ML-r2SCAN on a learned potential's paths gives oxygen vacancy (v_O) diffusion in O4Pr2Sr (space group Pnma, No. 62) (ion charge: -2, path: the easiest) a migration energy of 0.4 eV.
ML-r2SCAN predicts that a-ZrO2 covered by largely disordered Cd3Ca (remark: a learned potential made the glass; this method failed a lab check) has an effective work function (EWF) of 3.5 eV.
ML-r2SCAN+rVV10 with HSE06 band edges predicts that ZnO(10−10) (wurtzite type) with a Mo(110) overlayer has an electron injection barrier of -0.2 eV.
ML-r2SCAN predicts that Ca5La5Ni4Pd2 (space group R3m) has an estimated Eg of 0.0 eV.
ML-r2SCAN predicts that BaBr4K2 (space group Pbam, No. 55) has an ion-clamped dielectric constant (r²SCAN) of 2.7.
ML-r2SCAN predicts that glassy La0.43Si0.4Zr0.17O1.78 (remark: a learned potential made the glass) has a static dielectric constant of 16.
ML-r2SCAN predicts that glassy phosphorus aluminum oxynitride (Al/(P+Al) = 0.19, N/(N+O) = 0.53) (remark: a learned potential made the glass) has a static dielectric constant of 6.9.
ML-HSE06 predicts that CaCrMo2O8 (space group P-1, No. 2) has an electronic contribution to the dielectric constant of 4.2.
ML-r2SCAN with HSE06 band edges predicts that a ReSi/CdS(000-1) Schottky contact (remark: this method failed a lab check) has an electron injection barrier of 0.5 eV.
ML-r2SCAN+rVV10 with HSE06 band edges gives Cu(111) on MgF2(110) (rutile structure) an electron injection barrier of 3.0 eV.
ML-LDA gives HoHfGe (space group P4/nmm) a modulus of rigidity of 54 GPa.
ML-HSE06 predicts that HfP2Se6 (space group Fdd2, No. 43) has an estimated Eg of 2.5 eV.
ML-r2SCAN+rVV10 predicts that F4GeHf2In (space group P4/mmm, No. 123) has an estimated Eg of 0.0 eV.
ML-r2SCAN gives the (100) surface of AlInB2 (space group Fm-3m) an E_surf of 0.5 J m⁻².
ML-r2SCAN, over all directions predicts that InN4Y3 (space group P6_3mc, No. 186) has an effective mass of electrons of 0.3 m_e.
ML-r2SCAN predicts that v_S⁰ in BaGeS4Zn2 (space group P3_121, No. 152) (S-rich) has a formation energy of 3.0 eV.
ML-HSE06 + SOC predicts that In0.125Ga0.875As0.1875Sb0.8125/In0.125Ga0.875P on InP(001) (remark: this method failed a lab check) has a valence band offset Ev(In0.125Ga0.875As0.1875Sb0.8125) − Ev(In0.125Ga0.875P) of 0.8 eV.
ML-r2SCAN+rVV10 gives Ag2AlCuPd8Zn8 (space group P4/m, No. 83) a bulk modulus B of 159 GPa.
ML-r2SCAN, quasi-harmonic to first order predicts that V3Ga2N (space group P4132) has an αV/3 at 300 K (r2SCAN) of 9 ppm/K.
ML-r2SCAN gives RhSi16Sr(011) surface (space group Fmm2, No. 42) a workfunction of 4.4 eV.
ML-HSE06 + SOC gives Hg0.625Cd0.375Te/CdTe (substrate: Zn0.1875Cd0.8125Te(001)) (remark: this method failed a lab check) a valence band offset Ev(Hg0.625Cd0.375Te) − Ev(CdTe) of 0.3 eV.
ML-HSE06 gives NaCl-type ORa an estimated Eg of 3.1 eV.
ML-r2SCAN predicts that Nb2O7Ra2 (space group Cmc2_1, No. 36) has an electronic contribution to the dielectric constant of 4.5.
ML-r2SCAN predicts that a-ZrO2 covered by PdW (remark: a learned potential made the glass; this method failed a lab check) has an effective work function (EWF) of 4.3 eV.